Surrogate-model predictions for real and hypothetical materials

When the (11-1) MnCa2GeH5F5 surface (space group #15) (from the bulk band edges) is calculated with ML-r²SCAN+U, the ionization potential is 5.13 eV.
When the (10-1) surface of Ra2SiSe4 (space group P21/m) (from the bulk band edges) is calculated with ML-HSE06 hybrid DFT, the ionization potential is 4.68 eV.
When the (001) In2BeSiAs4 surface (space group #121) (from the bulk band edges) is calculated with ML-r²SCAN+rVV10, the ionization potential is 4.55 eV.
We ran ML-r²SCAN+rVV10 on the (100) strontium dinitrate surface (space group #205) (from the bulk band edges) and found that its ionization potential is 8.66 eV.
When the (010) SrTi2O4 surface (space group #43) (from the bulk band edges) is calculated with ML-HSE06 hybrid DFT, the ionization potential is 3.36 eV.
When the (31-1) Y13N15 surface (space group #12) (from the bulk band edges) is calculated with ML-r2SCAN meta-GGA, the ionization potential is 3.42 eV.
When the (100) ordered CdSe0.75S0.25 surface (space group #215) (from the bulk band edges) is calculated with ML-HSE06 hybrid DFT, the ionization potential is 6.05 eV.
We ran ML-HSE06 hybrid DFT on the (001) MoZr6Y17O36 surface (space group #1) (from the bulk band edges) and found that its ionization potential is 3.01 eV.
We ran ML-r²SCAN+U+rVV10 on the (10-10) MnRbI3 surface (space group #194) (from the bulk band edges) and found that its ionization potential is 5.45 eV.
When the (10-1) NH4SbO2 surface (space group #14) (from the bulk band edges) is calculated with ML-r²SCAN+rVV10, the ionization potential is 5.18 eV.
We ran ML-HSE06 hybrid DFT on the (011) RbCOBr4H surface (space group #2) (from the bulk band edges) and found that its ionization potential is 6.84 eV.
We ran ML-r²SCAN+rVV10 on the (110) surface of C4H4BrRbN2O3 (space group P21/c) (from the bulk band edges) and found that its ionization potential is 6.12 eV.
We ran ML-r²SCAN+U on the (010) gallium orthoarsenate surface (space group #63) (from the bulk band edges) and found that its ionization potential is 9.28 eV.
We ran ML-r2SCAN meta-GGA on the (10-10) surface of In4SiC4 (space group P63mc) (from the bulk band edges) and found that its ionization potential is 4.26 eV.
When the (101) surface of FeInV2O8 (space group C2/m) (from the bulk band edges) is calculated with ML-r²SCAN+U, the ionization potential is 8.05 eV.
When the (100) surface of BaCuO2 (space group Cmcm) (from the bulk band edges) is calculated with ML-r2SCAN meta-GGA, the ionization potential is 3.27 eV.
When the (20-3) surface of Sc(SO3)Cl (space group P21/m) (from the bulk band edges) is calculated with ML-HSE06 hybrid DFT, the ionization potential is 8.70 eV.
When the (101) RbSeBr3 surface (space group #62) (from the bulk band edges) is calculated with ML-r²SCAN+rVV10, the ionization potential is 6.10 eV.
We ran ML-r²SCAN+rVV10 on the (100) C2H20CuLi2N6O22P6 surface (space group #2) (from the bulk band edges) and found that its ionization potential is 6.33 eV.
When the (101) IrAgGeS4 surface (space group #74) (from the bulk band edges) is calculated with ML-HSE06 hybrid DFT, the ionization potential is 5.53 eV.
When the (110) FeV4TaMg4O17 surface (space group #76) (from the bulk band edges) is calculated with ML-r²SCAN+U, the ionization potential is 5.60 eV.
When the (010) CuTi4As6O24 surface (space group #2) (from the bulk band edges) is calculated with ML-HSE06 hybrid DFT, the ionization potential is 9.64 eV.
When the (01-12) surface of ScGa35N36 (space group P3m1) (from the bulk band edges) is calculated with ML-HSE06 hybrid DFT, the ionization potential is 6.31 eV.
When the (10-1) surface of Li7Fe11O20 (space group C2/m) (from the bulk band edges) is calculated with ML-HSE06 hybrid DFT, the ionization potential is 5.99 eV.